V3Ir4Zn (space group P4/mmm), (110) surface | ML-r²SCAN | energy of oxygen adsorption with the regularized-restored SCAN (r²SCAN) functional -1.87 eV
Ti6C2O (space group P42/mnm), (110) surface | ML-RPBE | Ead of H using RPBE -1.04 eV
Fe2Pr2Se5 (space group No. 164), (0001) surface | ML-RPBE | Ead of H using RPBE 0.70 eV
Al2Ni4Ge5 (space group No. 166), (0001) surface | ML-RPBE | Ead of C using RPBE 3.98 eV
LiGdRe2Sb2 (space group P-3m1), (0001) surface | an ML model of the study of adsorption in HSE06 (starting from r²SCAN's structures) | HSE06-calculated fluorine adsorption energy ΔE_F -1.52 eV
ErPd3Zn2 (space group P63/mmc), (0001) surface | an ML model of the study of adsorption in HSE06+D4 (starting from r²SCAN's structures) | E_ads(O) from HSE06+D4 -0.94 eV
Mg2LiNaP2 (space group No. 216), (110) surface | an ML model of the study of adsorption in HSE06+D4 (starting from r²SCAN+rVV10's structures) | E_ads(C) from HSE06+D4 4.16 eV
PtNi3Si4 (space group No. 11), (20-1) surface | ML-RPBE | Ead of H using RPBE -0.57 eV
Ni9Y2Dy (space group No. 166), (0001) surface | ML-RPBE | Ead of H using RPBE -0.66 eV
Co2FeSc (space group No. 225), (211) surface | ML-r²SCAN | energy of hydrogen adsorption with the regularized-restored SCAN (r²SCAN) functional -0.91 eV
Ga2Ta3C (space group No. 213), (110) surface | ML-RPBE | Ead of N using RPBE -1.79 eV
PuScK2O6 (space group No. 225), (111) surface | ML-RPBE | Ead of H using RPBE -1.40 eV
W3IrNb3 (space group No. 15), (31-2) surface | ML-BEEF-vdW, on RPBE's structures | CO adsorption energy (BEEF-vdW) -2.25 eV
ordered K0.5Li0.5O (space group No. 129), (111) surface | ML-RPBE | *NH2 adsorption energy ΔE from RPBE 0.39 eV
IrMg3Y4 (space group No. 123), (101) surface | ML-BEEF-vdW, on RPBE's structures | CO adsorption energy (BEEF-vdW) -2.31 eV
GaY (space group No. 63), (100) surface | an ML model of the study of adsorption in HSE06+D4 (starting from r²SCAN's structures) | OH adsorption energy (HSE06+D4) -2.18 eV
ScCuO2 (space group No. 194), (10-10) surface | an ML model of the study of adsorption in HSE06 (starting from r²SCAN's structures) | HSE06-calculated hydrogen adsorption energy ΔE_H 1.03 eV
SnScSb (space group No. 12), (010) surface | an ML model of the study of adsorption in HSE06 (starting from r²SCAN's structures) | HSE06-calculated oxygen adsorption energy ΔE_O -1.30 eV
Hf16Ta16Sb6C11N8 (space group C2/m), (20-1) surface | ML-r²SCAN | energy of hydrogen adsorption with the regularized-restored SCAN (r²SCAN) functional -0.35 eV
ZrNa2Te3 (space group No. 12), (001) surface | ML-r²SCAN | energy of hydrogen adsorption with the regularized-restored SCAN (r²SCAN) functional 1.14 eV
Mg6CdO7 (space group R-3m), (10-11) surface | an ML model of the study of adsorption in HSE06+D4 (starting from r²SCAN's structures) | E_ads(F) from HSE06+D4 0.26 eV
Ni5Sc3La2 (space group No. 25), (001) surface | ML-RPBE | *CH3 adsorption energy ΔE from RPBE 0.40 eV
Zr2BC (space group No. 63), (010) surface | ML-RPBE | *CO adsorption energy ΔE from RPBE -2.47 eV
Mg5Zn3O8 (space group P4/mmm), (111) surface | an ML model of the study of adsorption in HSE06 (starting from r²SCAN's structures) | HSE06-calculated fluorine adsorption energy ΔE_F 0.64 eV